Surrogate-model predictions

germanium, interstitial Si atoms, q = 0 by ML-estimated r2SCAN => kinetic barrier to long-range diffusion 0.61 eV
HfZrO4 (Pc), nearest-neighbor pair of a Mg_Hf substitution and an Ag atom occupying a Hf site, an ordered alloy by ML-estimated HSE06 => E_B (neutral) 1.33 eV
monoclinic ZrO2, first-neighbour pair formed by the Ba-on-Zr substitution and S occupying one O site by ML-predicted HSE06 (remark: shallow levels aren't counted) => thermodynamic charge transition level (+4/+2) from the valence band 1.66 eV
wurtzite GaN (P63mc), 1NN complex of a single Ti atom replacing Ga with F occupying one N site by ML-estimated HSE06 => energy lowering upon pairing, F_N(0) + Ti_Ga(0) → F_N–Ti_Ga(0) 0.62 eV
BN (F-43m), Se_N-Ti_B pair by estimated HSE06 => binding energy for all-neutral constituents 2.35 eV
4H-SiC, lithium in an interstitial position paired with carbon-site vanadium by ML-HSE06 hybrid DFT (remark: shallow levels aren't counted) => (0/+) defect level above the top of the valence band 2.04 eV
bixbyite In2O3, B on In's site next to F on O's site by estimated HSE06 => stabilization energy of the pair in B_In(0) + F_O(+1) → B_In–F_O(+1) 0.62 eV
α-Al2O3, nearest-neighbour configuration of a single Cu interstitial and interstitial Ni by ML-estimated HSE06 => fixed-charge binding energy (q = +2) -0.02 eV
diamond cubic Si (Fd-3m), interstitial Cu next to interstitial vanadium (V, which isn't a vacancy) by surrogate hybrid DFT (HSE06) => binding energy (positive if they attract) (Fermi level at mid-gap) 0.18 eV
α-quartz SiO2, substitutional Ga on the O site and C occupying one Si site side by side by estimated HSE06 => binding energy with pair and constituents neutral 2.71 eV
monoclinic HfO2, Si atom occupying a Hf site next to an extra, interstitial Na atom by estimated HSE06 => binding energy at E_F = mid-gap 0.88 eV
BeO (P63mc), Cu interstitial in charge state -1, wurtzite by ML-r2SCAN => energy barrier for diffusion (excluding formation) 0.7 eV
Cu2O (Pn-3m), N migration by the interstitial mechanism, cuprite, charge 0 by surrogate r2SCAN => long-range migration barrier 0.83 eV
beta-Ga2O3 (C2/m), nearest-neighbor pair of a H atom at an interstitial site and Ti on the Ga site by ML-HSE06 => binding energy of the complex formed via Ti_Ga(0) + H_i(+1) → Ti_Ga–H_i(+1) 0.02 eV
hafnon (HfSiO4), substitutional Na on the Si site next to a vacancy left by a missing O atom by ML-estimated HSE06 => binding energy (positive if they attract) (Na_Si(+1) + v_O(+2) → Na_Si–v_O(+3)) 2.06 eV
AlAs, interstitial Ta [+3], zinc-blende by surrogate r2SCAN => activation energy for migration 1.77 eV
diamond, first-neighbour pair formed by a single O atom replacing C and a single Li interstitial by ML-estimated HSE06 => binding energy associated with O_C(0) + Li_i(+1) → O_C–Li_i(+1) 2.09 eV
bixbyite Sc2O3, substitutional I on the O sublattice next to Ti at a Sc site by estimated HSE06 => binding energy (Fermi level at mid-gap) 0.3 eV
GaAs (F-43m), interstitial Ta diffusion, zinc-blende, charge +1 by ML-predicted HSE06 => long-range migration barrier 1.69 eV
anatase TiO2, Sc substituting for Ti beside a Nb atom occupying a Ti site by estimated HSE06 (remark: shallow levels aren't counted) => +2/+1 level, VBM-referenced 0.67 eV
GeO2, +3 state of Y(i), rutile by estimated HSE06 => kinetic barrier to long-range diffusion 1.06 eV
periclase (MgO), N_i interstitial beside lithium replacing a magnesium atom by ML-HSE06 (remark: shallow levels aren't counted) => energy of the 0/-1 transition above the valence band top 3.03 eV